Estimated by a model fitted to DFT

[ML-estimated HSE06] 4H-SiC, As interstitial in the 0 charge state: hopping barrier for long-range diffusion = 1.71 eV
[ML-predicted HSE06] monoclinic Ga2O3, Sn_Ga-Sr_Ga complex (remark: shallow levels aren't counted): ε(+1/0) − E_V = 0.62 eV